Task: estimate the ML model of a learned potential result for non-crystalline AlTaSiOx (Al:Ta:Si = 48:42:10).
Answer: density ρ 4.96 g/cc

Q: What does ML-r2SCAN+rVV10 give for Pd(111)/Ti2N(111) (anti-rutile type) (remark: this method failed a lab check)?
A: The work of separation is 3.96 J m-2.

Task: estimate the ML-r2SCAN+rVV10 result for Mg2Si2C2O3 (P-3m1).
Answer: B_0 198 GPa

Q: What does ML-r2SCAN with HSE06 band edges give for Bi vacancy in Sr2Bi2O5 (P21/m) (remark: further charges may be stable)?
A: The ε(0/-) − E_v is 1.71 eV.

Task: estimate the ML-DFT-HSE06 result for a (110)-oriented Nd2AlO3N surface (I4mm) (from the bulk band edges) (remark: 4f levels left out).
Answer: E_vac − E_VBM 5.14 eV

Q: What does ML-BEEF-vdW, on RPBE's structures give for a (11-20)-oriented Fe4CoAu2 surface (R-3m)?
A: The adsorption energy ΔE_S calculated with the BEEF-vdW functional is -1.98 eV.

Task: estimate the ML-r2SCAN+rVV10 result for C20H34N2ZnO4P2S4 (P-1).
Answer: predicted band gap 3.30 eV

Q: What does ML-HSE06 + spin-orbit coupling give for Si0.40625Ge0.59375/In0.125Al0.875As0.0625P0.9375 on AlP(001) (remark: this method failed a lab check)?
A: The VBO (Si0.40625Ge0.59375 relative to In0.125Al0.875As0.0625P0.9375) is 1.27 eV.

Task: estimate the ML-DFT-r2SCAN result for a (001)-oriented NaRaTaReO6 surface (P4/nmm).
Answer: surface energy γ 1.06 J m-2

Task: estimate the ML-DFT-r2SCAN result for TcFe5Al4 (P4/mmm).
Answer: predicted band gap 0.00 eV

Task: estimate the ML-DFT-r2SCAN result for Ta4Ru5Zn (P4/mmm).
Answer: shear modulus μ 89 GPa

Task: estimate the ML-r2SCAN+rVV10 with HSE06 band edges result for Zn(0001)/GeSe monolayer (remark: this method failed a lab check).
Answer: barrier height Φ_Bn 0.81 eV

Q: What does ML-r2SCAN on a learned potential's paths give for Va(O) migration in CaFe2O4-type BaLa2O4 (ion charge: -2, path: the easiest)?
A: The activation energy for migration is 0.42 eV.

Q: What does ML-r2SCAN+rVV10 give for a (110)-oriented Au(O2)F surface (C2221) (from the bulk band edges)?
A: The E_vac − E_VBM is 7.79 eV.

Q: What does an ML model of a learned potential give for non-crystalline SiTiSrOx (Si:Ti:Sr = 50:35:15)?
A: The density ρ is 3.17 g/cc.

Task: estimate the ML-r2SCAN+rVV10 result for Cr(110)/Na2O(111) (antifluorite type) (remark: this method failed a lab check).
Answer: work of separation 0.55 J m-2